Task: estimate the ML-r2SCAN+rVV10 result for melt-quenched amorphous Si0.72H0.28 (ρ = 2.072 g/cm³) (remark: a learned potential made the glass).
Answer: elastic modulus 80 GPa

Q: What does ML-DFT (r2SCAN) give for a crystalline Nb3Re gate on a-Al2O3 (remark: a learned potential made the glass)?
A: The work of separation with slabs frozen at the interface geometry is 3.09 J m-2.

Q: What does ML-r2SCAN+rVV10 give for bilayer ZrTe (remark: this method failed a lab check)?
A: The work of adhesion (Wad) is 0.493 J m-2.

Task: estimate the ML-r2SCAN+rVV10 with HSE06 band edges result for a film of WSe2 (0001) on BAs (111)B.
Answer: valence band offset ΔEv (positive if lower in BAs) -0.10 eV

Q: What does ML-r2SCAN with HSE06 band edges give for the WRh3/Si (110) interface, with Se segregation (remark: this method failed a lab check)?
A: The electron injection barrier is 0.47 eV.

Task: estimate the ML model of the study of adsorption in HSE06+D4 (starting from r2SCAN's structures) result for CSc3Si(2 1 0) in P4/mbm, #127.
Answer: CO adsorption energy (HSE06+D4) -2.87 eV

Task: estimate the ML-r2SCAN+rVV10 result for SrN2O6 (100) grown on TiN (100) (remark: this method failed a lab check).
Answer: ideal work of separation (W_sep) 1.05 J m-2

Q: What does ML-r2SCAN+rVV10 on a learned potential's paths give for V(Al) migration in AlAs2Tl in P-4m2, #115 (ion charge: 3, path: the easiest)?
A: The E_mig is 1.83 eV.

Task: estimate the ML-r2SCAN with HSE06 band edges result for the RhSn/Ge (100) interface (remark: this method failed a lab check).
Answer: electron injection barrier 0.64 eV

Q: What does ML-r2SCAN+rVV10 give for Rb3Nb2P2S16 in P21/c?
A: The hole eff. mass is 10.2 m_0.

Task: estimate the ML-r2SCANh result for BaGa4O7 in C2/c.
Answer: εs 9.4

Q: What does ML-r2SCAN+rVV10 with HSE06 band edges give for a film of InN (0001)A on hexagonal BN (0001)?
A: The valence band offset ΔEv (positive if lower in BN) is 0.33 eV.

Q: What does ML-r2SCAN with HSE06 band edges give for Ti2Pd on Ge(111) (remark: this method failed a lab check)?
A: The electron injection barrier is 0.47 eV.

Q: What does an ML model of the study of a defect (r2SCAN+rVV10, against HSE06's band edges) give for a Cu interstitial (Cu(i)) in ordered Sn0.5Ge0.5Te in Pm, #6 (remark: further charges may be stable)?
A: The defect formation energy at mid-gap under the most favorable growth conditions is 1.23 eV.

Q: What does ML-DFT (r2SCAN) give for melt-quenched amorphous TeO2-BaO-HfO2 (37 mol% BaO and 4 mol% HfO2, balance TeO2) (remark: a learned potential made the glass)?
A: The static relative permittivity εr is 14.2.

Q: What does ML-hybrid DFT (HSE06) give for AlSe5Si2(1 2 0) in I4/m, #87 (from the bulk band edges)?
A: The ionization potential (IP) is 6.23 eV.

Task: estimate the ML-DFT (r2SCAN) result for an isolated Zn impurity in face-centered tetragonal indium.
Answer: ΔH_sol (elemental solute reference) 0.41 eV

Task: estimate the ML-r2SCAN+rVV10 with HSE06 band edges result for P4bm Ba2TiSi2O8(100) on P63mc GaN(10-10).
Answer: valence band offset ΔEv (positive if lower in GaN) -2.35 eV

Task: estimate the ML-r2SCAN+rVV10 result for Bi8IrPt3(2 1 -2) in P2/m, #10.
Answer: E_surf 0.93 J m-2

Q: What does ML-r2SCAN+U give for a neutral vacancy on the O sublattice (v(O)) in GeMnO14V4 in P63/m, #176 (O-rich)?
A: The ΔEf is 2.22 eV.

Task: estimate the ML-r2SCAN+rVV10 result for melt-quenched amorphous Sc2O3/ZrO2-doped MgO (15.6 mol% Sc2O3 and 5.8 mol% ZrO2) (remark: a learned potential made the glass).
Answer: formation energy -3.18 eV/atom

Q: What does ML-DFT-PBEsol give for Nb3TcTiZr(1 0 3) in P4mm, #99?
A: The E_surf is 2.24 J m-2.

Task: estimate the ML-r2SCAN+rVV10 with HSE06 band edges result for BN (0001) (layered boron nitride structure) with a TiN (001) overlayer.
Answer: electron injection barrier 1.50 eV

Q: What does ML-r2SCAN+rVV10 with HSE06 band edges give for P-1 Fe3Al2Si3(001) on F-43m LuNiSb(110)?
A: The valence band offset ΔEv (positive if lower in LuNiSb) is -0.10 eV.

Task: estimate the ML-DFT (r2SCAN) result for Sr2(SeO4)2·H2O in P3121, #152.
Answer: hole eff. mass 13.8 m_0

Task: estimate the ML-DFT (r2SCAN) result for a neutral vacancy on the O sublattice (V(O)) in Ca2GaO6Sb in P212121, #19 (O-rich).
Answer: ΔEf 4.13 eV

Q: What does ML-hybrid DFT (HSE06) give for Cl at the O position (Cl(O)) in O4Y2 in C2/m, #12 (remark: further charges may be stable)?
A: The (0/1−) level relative to the valence band maximum is 2.67 eV.

Q: What does ML-DFT (r2SCAN) give for Ge4LaPt2S in Amm2, #38?
A: The bare plasma frequency ωpl is 4.14 eV.

Task: estimate the ML-r2SCAN with HSE06 band edges result for CoPt on AlGaAs2(001) (remark: this method failed a lab check).
Answer: electron injection barrier 0.97 eV

Q: What does an ML model of a dielectric-dependent hybrid+SOC give for β-AlIn0.25Ga0.75O3/β-Al1.5In0.5O3 on β-Al0.5Ga1.5O3(010) (remark: this method failed a lab check)?
A: The valence band offset ΔEv (positive if lower in β-Al1.5In0.5O3) is 0.16 eV.

Task: estimate the ML-r2SCAN with HSE06 band edges result for S at the N position (S(N)) in MgCN2 (magnesium cyanamide) in R-3m, #166 (in the growth that favours it most) (remark: further charges may be stable).
Answer: formation energy for EF in the middle of the band gap 4.66 eV

Task: estimate the ML-HSE06+SOC result for the junction between SiGe (Ge fraction 0.125) and GaAs, pseudomorphic on In0.25Al0.75As(110) (remark: this method failed a lab check).
Answer: valence band offset ΔEv (positive if lower in GaAs) 0.04 eV